Please note that all values here are machine-learned estimates of the indicated method's results, not actual calculations or measurements. Some random noise has been added.

Checked the surrogate HSE06 stepwise interstitial binding energy for the complex formed when one Cu atom in an interstitial position joins a single Sb3V defect in germanium (remark: all defects neutral) and got about 2.7 eV.
At the surrogate r2SCAN level, the minimum segregation energy (interface minus semiconductor interior, at the most favourable site) for an extra Ni atom between lattice sites at the interface of Si(001) with an overlayer of HfZn2 (remark: an idealized interface) is about -2.21 eV.
Method: surrogate r2SCAN; property: dopant segregation energy (positive if the dopant prefers the semiconductor interior to every interface site); structure: a substitutional Te atom at the junction of GdSi (FeB type) and Si(110) (remark: an idealized interface); value: about -3.60 eV.
For reference, the surrogate HSE06 total binding energy (neutral cluster relative to all its separate neutral parts, positive if bound) for a vacancy whose nearest neighbours include two Te and two As in germanium is 7.6 eV.
The predicted neutral binding energy (referenced to the two isolated neutral defects, positive if pairing is favoured) for the Ru-on-Ga substitution immediately neighbouring an interstitial Zn atom in zinc-blende GaAs, using surrogate HSE06, is 1.2 eV.
As for the Sc_i defect sitting between the Ta film and the Ge(110) surface (remark: an idealized interface), the segregation energy (negative when the best interface site is more stable than a site inside the semiconductor) with surrogate r2SCAN comes out at -2.87 eV.
We report the surrogate r2SCAN segregation energy (best interface site versus semiconductor bulk, negative values favour pile-up) for Mo3Ge on Si(110) with the Al interstitial at the interface (remark: an idealized interface) as -2.6 eV.
System: a single Cr interstitial in the interfacial region of Lu/Si(110) (remark: an idealized interface); functional: surrogate r2SCAN; bulk-to-interface segregation energy: about -1.8 eV.
For the binding energy of the added interstitial of a vacancy whose nearest neighbours include three P in germanium after capturing an interstitial Mn atom (remark: all defects neutral), surrogate HSE06 yields 3.9 eV.
Question: For RuAl(110) on fluorite-type CaF2(110) with 3.6 F atoms per square nanometre between them (remark: not checked against measurements), what is the film-substrate work of separation (including relaxation, with the impurity remaining on the surface where it is more stable) in surrogate r2SCAN? Answer: 0.7 J/m².
The surrogate HSE06 number for the association energy (energy released on pairing, with all species neutral) of the first-neighbour pair formed by a substitutional Mn atom and a single Co interstitial in Ge is about 1.76 eV.
According to surrogate HSE06, the neutral-pair binding energy (positive when the pair is more stable than its separate neutral parts) for S at a site normally held by N and interstitial Mn in adjacent positions in the wurtzite GaN lattice equals 0.46 eV.
Entry for the Fe_i defect directly beside substitutional Cr in Si (Fd-3m): surrogate HSE06 neutral-pair binding energy (positive when the pair is more stable than its separate neutral parts) = 2.3 eV.
Turning to Au occupying one Si site as a nearest neighbour of interstitial Pt in SiGe (F-43m), the surrogate HSE06 pair dissociation energy (energy needed to split the neutral pair into isolated neutral defects) amounts to 1.2 eV.
At the surrogate HSE06 level, the total neutral-cluster binding energy for the Se3MgV cluster in germanium is about 7.80 eV.
With the surrogate r2SCAN functional, the segregation energy (final minus initial energy as the dopant leaves the semiconductor interior for the best interface site) for P occupying one Si site at the interface between Lu (hcp) and SiGe(001) (remark: an idealized interface) works out to about -2.02 eV.
For Be at a site normally held by Si at the interface of ErZn12 on SiGe(110) (remark: an idealized interface), the bulk-to-interface transfer energy (dopant energy at the best interface site minus that in the semiconductor) at the surrogate r2SCAN level of theory is -0.8 eV.
